amorphous 48SiO₂-42SrO-10MgO (mol%)
functional: ML-DFT (r2SCAN)
remark: a learned potential made the glass
formation energy per atom: -3.13 eV per atom

amorphous Ge44N38Sr18 oxynitride with 22% N
functional: ML-DFT (r2SCAN)
remark: a learned potential made the glass
formation energy per atom: -1.88 eV per atom

amorphous 58TiO₂-42SiO₂ (mol%)
functional: ML-DFT (r2SCAN)
remark: a learned potential made the glass
formation energy per atom: -2.93 eV per atom

a-Ge₁₀As₁₆Ga₁₅S₅₉
functional: ML-r²SCAN+D3
remark: a learned potential made the glass
formation energy per atom: -0.34 eV per atom

amorphous 54.1MgO-22.3Al₂O₃-12.8La₂O₃-10.8SiO₂ (mol%)
functional: ML-DFT (r2SCAN)
remark: a learned potential made the glass
formation energy per atom: -3.14 eV per atom

a-Ge₂₁Ga₁₆S₆₃
functional: ML-r²SCAN+D3
remark: a learned potential made the glass
formation energy per atom: -0.44 eV per atom

amorphous 57.1MgO-20.7Al₂O₃-17.1Ta₂O₅-5Bi₂O₃ (mol%)
functional: ML-DFT (r2SCAN)
remark: a learned potential made the glass
formation energy per atom: -2.89 eV per atom

amorphous 35.4Al₂O₃-55.6SiO₂-3.5Y₂O₃-5.6SrO (mol%)
functional: ML-DFT (r2SCAN)
remark: a learned potential made the glass
formation energy per atom: -3.08 eV per atom

a-Sb₁₈Ge₁₀Se₇₂
functional: ML-r²SCAN+D3
remark: a learned potential made the glass
formation energy per atom: -0.11 eV per atom

a-Si–Al–Ta–Mg–O–N (21.4 at.% Si, 7.5 at.% Al, 3.9 at.% Ta, 2.9 at.% Mg, 59.1 at.% O and 5.1 at.% N)
functional: ML-DFT (r2SCAN)
remark: a learned potential made the glass
formation energy per atom: -2.77 eV per atom

amorphous 62.1SiO₂-30.3Al₂O₃-7.6Ta₂O₅ (mol%)
functional: ML-DFT (r2SCAN)
remark: a learned potential made the glass
formation energy per atom: -2.99 eV per atom

amorphous Si56Y37Al7 oxynitride with 30% N
functional: ML-DFT (r2SCAN)
remark: a learned potential made the glass
formation energy per atom: -2.66 eV per atom